Surrogate-model predictions

We ran surrogate hybrid DFT (HSE06) on the Ag_Hf–V_Hf center in monoclinic hafnium dioxide in P21/c and found that its binding energy for (Ag_Hf–V_Hf) (q = -1) from Ag_Hf (q = -1) + V_Hf (q = 0) (energy cost of separating the pair) is 1.2 eV.
We ran estimated hybrid DFT (HSE06) on the Ca_B–Ga_B center in c-boron nitride and found that its binding energy for (Ca_B–Ga_B) (q = -1) from Ca_B (q = -1) + Ga_B (q = 0) (energy cost of separating the pair) is -0.26 eV.
We ran ML-predicted hybrid DFT (HSE06) on the Si_Hf–N_i center in ordered Hf0.5Zr0.5O2 in Pc (an ordered alloy) and found that its binding energy for (Si_Hf–N_i) (q = +1) from Si_Hf (q = 0) + N_i (q = +1) (energy cost of separating the pair) is 1.4 eV.
When the V_Ge–K_i center in zinc-blende Si0.5Ge0.5 in F-43m (an ordered alloy) is calculated with ML-estimated hybrid DFT (HSE06), the binding energy for (V_Ge–K_i) (q = 0) from V_Ge (q = -1) + K_i (q = +1) (energy cost of separating the pair) is 1.15 eV.